These calculated values have been blurred a little, so none is exact

compound  symmetry  system  functional  remark  result
monoclinic HfO2  P21/c  Sr on Hf's site next to Zr on Hf's site  approximate HSE06  the host may rearrange around Sr_Hf–Zr_Hf(+2); the host may rearrange around Sr_Hf–Zr_Hf(+1)  (2+/+) double donor level above the valence band 0.11 eV
sapphire (Al2O3)  -  Mg–vacancy complex (Mg_Al–V_O)  approximate HSE06  at or just beyond a band edge in HSE06  (-/3-) transition level above the valence band 8.75 eV
alpha-GaN  -  Ge–Mg complex (Ge_Ga–Mg_Ga)  approximate HSE06  -  association energy for Fermi level in the middle of the gap (energy cost of separating the pair) 0.89 eV
low quartz (SiO2)  -  B–F complex (B_Si–F_O)  approximate HSE06  the host may rearrange around F_O(0)  association energy for neutral pair from neutral constituents (energy cost of separating the pair) 6.44 eV
4H-SiC  P63mc  Si on C's site next to vanadium (V, which isn't a vacancy) on Si's site  approximate HSE06  -  (3+/2+) triple donor level above the valence band 0.39 eV